Wherever a method is named below, the value is a machine-learned estimate of what it would give, not a calculation or measurement. Some random noise has been added.

The predicted binding energy E_b (neutral pair from neutral constituents, isolated defects minus complex) for the (Co_{Si}–C_{Ge}) defect complex in zinc blende Si0.5Ge0.5 (alloy in an ordered configuration), using ML-predicted DFT-HSE06, is 0.5 eV.
Note that the ML-predicted DFT-HSE06 interstitial trapping energy (energy before capture minus energy after, neutral charge states throughout) for a monovacancy with one Ga substituted in its first shell in diamond-cubic Ge with the Ti_i defect attached is 2.85 eV.
The ML-predicted DFT-HSE06 prediction for the vacancy-dopant cluster binding energy (amount by which the neutral cluster lies below all its isolated neutral parts) of a vacancy with one Si and three Te on neighbouring lattice sites in α-Ge is about 7.0 eV.
The ML-predicted DFT-HSE06 data give the binding energy of the complex for neutral defects (positive means attraction) for interstitial Na next to interstitial Ti in diamond-cubic Ge (Fd-3m) as 0.85 eV.
According to ML-predicted DFT-HSE06, the E_bind (neutral pair from neutral constituents, energy cost of separating the pair) for N in an interstitial position neighboring Ni in an interstitial position in zinc-blende SiGe (modeled as an ordered alloy) equals 1.71 eV.
Note that the ML-predicted DFT-HSE06 complex binding energy (neutral defects, positive = bound) for the complex formed by a lattice vacancy and a substitutional vanadium atom in α-Ge is about 1.8 eV.
Method: ML-predicted DFT-HSE06; property: attachment energy (one extra neutral interstitial joining a neutral cluster, positive if bound); structure: the defect in Si (elemental silicon) made by adding an extra platinum atom between lattice sites to the vacancy-centred Ga4V cluster; value: about 3.09 eV.
Turning to the vacancy next to interstitial vanadium in α-Ge, the ML-predicted DFT-HSE06 binding energy (positive if they attract) (between neutral defects) amounts to 3.1 eV.
Q: What is the ML-predicted DFT-HSE06 binding energy of the added interstitial for the chlorine interstitial added to the dopant-decorated vacancy Zn2V in germanium (remark: all defects neutral)? A: 3.84 eV.
Our ML-predicted DFT-HSE06 estimate of the binding energy of the added interstitial for an interstitial lithium atom trapped by a vacant site bordered by two S in substitutional positions in Si (remark: all defects neutral) is 1.9 eV.
The ML-predicted DFT-HSE06 functional places the interstitial binding energy (relative to the existing neutral cluster and a distant neutral interstitial, positive if bound) for the defect in diamond cubic Si (Fd-3m) made by adding interstitial nitrogen to the Bi3V cluster at about 2.1 eV.
Evaluating the complex binding energy for neutral defects (positive = bound) for the Zn–Ti complex (Zn_Ge–Ti_Ge) in diamond-cubic Ge with ML-predicted DFT-HSE06 gives 0.05 eV.
Using ML-predicted DFT-HSE06, we find that the interstitial trapping energy (energy before capture minus energy after, neutral charge states throughout) for a single boron interstitial trapped by a vacant site bordered by three Ge in substitutional positions in Si (elemental silicon) is 6.87 eV.
